{"formula": "K2 Pt3 Te4", "sg": "P2/m, no. 10", "case": "(10-1) facet", "xc": "ML-r2SCAN+rVV10", "specific surface energy [J/m²]": 0.33}
{"formula": "KNbO3/LaxY1−xScO3 (x = 0.5) heterojunction, pseudomorphic on Ba0.5Sr0.5ZrO3(001)", "xc": "an ML model of a dielectric-dependent hybrid + SOC", "remark": "this method failed a lab check", "valence band discontinuity ΔE_v (positive if higher in KNbO3) [eV]": 0.42}
{"formula": "Ru1 Zr3", "sg": "Cmcm, no. 63", "case": "(010) facet", "xc": "ML-r²SCAN", "specific surface energy [J/m²]": 1.59}
{"formula": "70.3TiO2-9.9La2O3-19.8SiO2 glass (mol%)", "xc": "ML-r2SCAN+rVV10", "remark": "a learned potential made the glass", "dens. [g/cm3]": 4.18}